Estimates for ideal, clean interfaces

Compound; Method; Remark; Work of separation [J/m²]
silver(100) [Fm-3m]/rubidium azide (101) [I4/mcm] interface; ML-predicted r2SCAN+rVV10; this method failed a lab check: work of separation; 0.4
Fddd TiSi2(010) on P4/mbm Nb3B2(100); ML-predicted r2SCAN+rVV10; -; 4.2
Pbcn MgNb2O6(100) on I-42d CuBS2(103); ML-predicted r2SCAN+rVV10; -; 0.8
HfSiS(001) [P4/nmm]/trinickel silicide (111) [Pm-3m] interface; ML-predicted r2SCAN+rVV10; -; 1.4
scandium monosulfide (100) [Fm-3m]/copper gallium oxide (01-12) [R-3m] interface; ML-predicted r2SCAN+rVV10; this method failed a lab check: work of separation; 0.9
Co₂FeSi(111) [Fm-3m]/lanthanum niobate (110) [C2/c] interface; ML-predicted r2SCAN+rVV10; this method failed a lab check: work of separation; 1.4
Nb₂B₃(010) [Cmcm]/tantalum diboride (10-11) [P6/mmm] interface; ML-predicted r2SCAN+rVV10; -; 3.8
Ti₃B₄(001) [Immm]/scandium phosphate (110) [I4₁/amd] interface; ML-predicted r2SCAN+rVV10; this method failed a lab check: work of separation; 1.6
potassium niobate (100) [Amm2]/La₂GeI₂(0001) [R-3m] interface; ML-predicted r2SCAN+rVV10; -; 0.3
YNi₂(110) [Fd-3m]/Pt₂B(0001) [P6₃/mmc] interface; ML-predicted r2SCAN+rVV10; -; 4.2
cadmium sulfide (11-20) [P6₃mc]/beryllium fluoride (10-11) [P3₁21] interface; ML-predicted r2SCAN+rVV10; -; 0.4
Pd₂B(101) [Pnnm]/copper germanide (100) [Pmmn] interface; ML-predicted r2SCAN+rVV10; -; 2.5
Fm-3m TiN(100) on P-62m Pd2Ge(10-10); ML-predicted r2SCAN+rVV10; -; 1.9
interface between cerium(111) and tantalum disilicide (0001) (C40 type); ML-predicted r2SCAN+rVV10; this method has passed no lab check, and failed one on pairs that react; 3.3
yttrium monosilicide (010) [Cmcm]/dicobalt boride (101) [I4/mcm] interface; ML-predicted r2SCAN+rVV10; -; 3.3
ditantalum silicide (101) [I4/mcm]/aluminum diboride (10-11) [P6/mmm] interface; ML-predicted r2SCAN+rVV10; -; 3.6
interface between lanthanum(111) and lithium metasilicate (100) (lithium metasilicate type); ML-predicted r2SCAN+rVV10; this method failed a lab check: a work of adhesion's change between two substrates; 0.7
dizirconium silicide (211) [I4/mcm]/TaNi₃(100) [Pmmn] interface; ML-predicted r2SCAN+rVV10; -; 4.1
lead zirconate (001) [Pbam]/cesium chloride (100) [Pm-3m] interface; ML-predicted r2SCAN+rVV10; -; 0.7
tungsten(110) [Pm-3n]/germanium dioxide (110) [P4₂/mnm] interface; ML-predicted r2SCAN+rVV10; this method failed a lab check: work of separation; 2.3
Im-3m W(110) on R-3m KNdS2(10-14); ML-predicted r2SCAN+rVV10; this method failed a lab check: work of separation; 1.3
platinum manganese (001) [P4/mmm]/lanthanum(100) [Fm-3m] interface; ML-predicted r2SCAN+rVV10; -; 3.1
thorium monoselenide (100) [Fm-3m]/titanium(0001) [P6₃/mmc] interface; ML-predicted r2SCAN+rVV10; -; 2.3
zirconium monosilicide (001) [Cmcm]/Ca₂ZnN₂(110) [I4/mmm] interface; ML-predicted r2SCAN+rVV10; this method failed a lab check: work of separation; 1.8
Pnma Sb2S3(100) on Pm-3m KMgF3(110); ML-predicted r2SCAN+rVV10; -; 0.4
tantalum(100) [Im-3m]/lithium iodide (100) [Fm-3m] interface; ML-predicted r2SCAN+rVV10; this method failed a lab check: work of separation; 0.7
Fm-3m Cu(111) on Fm-3m K2SiF6(111); ML-predicted r2SCAN+rVV10; this method failed a lab check: work of separation; 0.2
interface between bismuth(0001) and Sr-terminated strontium molybdate(IV) (001) (cubic perovskite type); ML-predicted r2SCAN+rVV10; this method has passed no lab check, and failed one on pairs that react; 0.7
lanthanum monosulfide (100) [Fm-3m]/chromium aluminum carbide (10-10) [P6₃/mmc] interface; ML-predicted r2SCAN+rVV10; -; 1.3
Mo₅Ge₃(110) [I4/mcm]/gold(111) [Fm-3m] interface; ML-predicted r2SCAN+rVV10; -; 3
P4/mmm MnAl(201) on Fm-3m Al(111); ML-predicted r2SCAN+rVV10; -; 2.9
copper(111) [Fm-3m]/gallium nitride (10-10) [P6₃mc] interface; ML-predicted r2SCAN+rVV10; this method failed a lab check: work of separation; 2